Estimated by a model fitted to DFT

monoclinic Ga2O3, first-neighbour pair formed by one S atom in place of a host O atom and substitutional Mo on the Ga site | surrogate HSE06 | binding energy at E_F = mid-gap: -0.03 eV
wurtzite ZnO, Al_Zn-Y_Zn pair | surrogate HSE06 | binding energy of the neutral pair: -0.42 eV
alpha-quartz SiO2 (P3221), nearest-neighbour pair of the Cu_i defect and Na substituting for Si | ML-HSE06 | energy released by the reaction Na_Si(+1) + Cu_i(+1) → Na_Si–Cu_i(+2): 1.95 eV
monoclinic ZrO2, 1NN complex of one P atom in place of a host O atom with N on the O sublattice | ML-estimated HSE06 (remark: shallow levels aren't counted) | thermodynamic charge transition level (+8/+6) from the valence band: 0.6 eV
4H-SiC (P63mc), complex of a F interstitial and a Na_i interstitial | ML-predicted HSE06 | binding energy for E_F pinned at the conduction band's bottom: 0.86 eV
monoclinic HfO2, C on O's site next to Fe on Hf's site | surrogate HSE06 (remark: shallow levels aren't counted) | +2/+1 ionization level above the VBM: 3.1 eV
α-Al2O3, nearest-neighbor pair of substitutional lanthanum on the aluminum sublattice and substitutional beryllium on the aluminum sublattice | ML-HSE06 (remark: shallow levels aren't counted) | thermodynamic charge transition level (+1/0) from the valence band: 1.2 eV
hexagonal GeO2, Zr atom occupying a Ge site beside Hf at a Ge site | surrogate HSE06 | energy released by the reaction Hf_Ge(0) + Zr_Ge(+1) → Hf_Ge–Zr_Ge(+1): 0.42 eV
hexagonal La2O3 (P-3m1), Ge_La substitutional defect adjacent to In on the La sublattice | surrogate HSE06 (remark: shallow levels aren't counted) | transition level above valence band (+2/+1): 0.36 eV
rhombohedral LaAlO3 (R-3c), complex of substitutional Zn on the Al sublattice and an extra, interstitial H atom | ML-predicted HSE06 (remark: shallow levels aren't counted) | +1/0 level relative to the VBM: 0.48 eV
silicon, Ni_i defect and a single Ni interstitial side by side | ML-HSE06 | binding energy (positive if they attract) (between neutral defects): 0.12 eV
GaSb (F-43m), migration of interstitial Re, zinc-blende, charge 0 | ML-predicted r2SCAN | activation energy for migration: 0.9 eV
InP, interstitial Te [0], zinc-blende | ML-estimated r2SCAN | rate-limiting migration barrier: 0.87 eV
InGaZnO4 (P2/m), 1NN complex of an extra Cr atom between lattice sites with interstitial In, an ordered alloy | ML-estimated HSE06 (remark: shallow levels aren't counted) | E(+1/0) − E_VBM: 2.96 eV
bixbyite In2O3, Sc at a site normally held by In adjacent to W substituting for In | ML-estimated HSE06 | binding energy (positive if they attract) (Sc_In(0) + W_In(+3) → Sc_In–W_In(+3)): 0.16 eV
CuAu-I ordered InGaAs2 (P-4m2), fluorine replacing an arsenic atom beside a fluorine atom occupying an arsenic site, an ordered alloy | ML-predicted HSE06 | binding energy at E_F = mid-gap: 0.64 eV
CdTe, interstitial vanadium diffusion, q=+1 | ML-DFT-HSE06 | migration barrier: 0.77 eV
wurtzite AlN, Ni_Al-Sn_Al pair | surrogate HSE06 | binding energy for Ni_Al(-1) + Sn_Al(+1) → Ni_Al–Sn_Al(0): 0.54 eV
zinc-blende SiGe, Pd on Ge's site next to interstitial F, an ordered alloy | ML-HSE06 | neutral complex dissociation energy: 1.01 eV
cubic Sc2O3, vacancy of O next to interstitial Be | surrogate HSE06 (remark: shallow levels aren't counted) | ε(0/-1) referenced to the valence band edge: 5.29 eV
BeO (P63mc), P interstitial in charge state +5, wurtzite | ML-HSE06 | migration energy: 3.58 eV
bulk 2H-tungsten disulfide, interstitial vanadium diffusion, neutral charge state | ML-estimated HSE06 | migration barrier: 1.41 eV
molybdenite (MoS2) (P63/mmc), Y occupying one Mo site directly beside the Sr-on-Mo substitution | ML-predicted HSE06 (remark: shallow levels aren't counted) | -2/-3 level, VBM-referenced: 1.38 eV
wurtzite GaN, nearest-neighbor pair of a N_i interstitial and fluorine in place of one nitrogen atom | surrogate HSE06 | pair binding energy for a Fermi level at mid-gap: 1.64 eV